Estimated by a model fitted to DFT

formula	theory	remark	result
Fm-3m CdF2(110) on Pnma La2TiO5(001)	ML-estimated r²SCAN+rVV10	-	work of separation (WoS) 1.98 J/m²
Hf(0001) (P63/mmc) with a HoTe(100) (Fm-3m) overlayer	ML-estimated r²SCAN+rVV10	-	work of separation (WoS) 2 J/m²
GdScO3(100) (Pnma) with a CoS2(100) (Pa-3) overlayer	ML-estimated r²SCAN+rVV10	this method failed a lab check: work of separation	work of separation (WoS) 0.99 J/m²
PbTiO3(100) (P4mm) with a PrPt2(110) (Fd-3m) overlayer	ML-estimated r²SCAN+rVV10	this method failed a lab check: work of separation	work of separation (WoS) 2.01 J/m²
KGa3(112) (I-4m2) with a Ba2In2O5(100) (Ima2) overlayer	ML-estimated r²SCAN+rVV10	-	work of separation (WoS) 2.5 J/m²
KMgF3(110) (Pm-3m) with a Bi2MgO6(110) (P42/mnm) overlayer	ML-estimated r²SCAN+rVV10	-	work of separation (WoS) 1.06 J/m²
LaNbO4(110) (C2/c) with a PdCoO2(0001) (R-3m) overlayer	ML-estimated r²SCAN+rVV10	this method failed a lab check: work of separation	work of separation (WoS) 1.53 J/m²
Be(0001) on MgO(001) (rock salt structure)	ML-estimated r²SCAN+rVV10	this method failed a lab check: a work of adhesion's change between two substrates	interfacial cleavage energy 0.66 J/m²
RbSmO2(10-11) (R-3m) with a Ta3B2(111) (P4/mbm) overlayer	ML-estimated r²SCAN+rVV10	this method failed a lab check: work of separation	work of separation (WoS) 1.78 J/m²
RbLuS2(10-14) (R-3m) with an InOF(011) (Fddd) overlayer	ML-estimated r²SCAN+rVV10	-	work of separation (WoS) 0.79 J/m²
Fd-3m YPt2(110) on Pm-3m YbIn(110)	ML-estimated r²SCAN+rVV10	-	work of separation (WoS) 3.01 J/m²
HfH2(101) (I4/mmm) with a ThRh3(100) (Pm-3m) overlayer	ML-estimated r²SCAN+rVV10	-	work of separation (WoS) 4.32 J/m²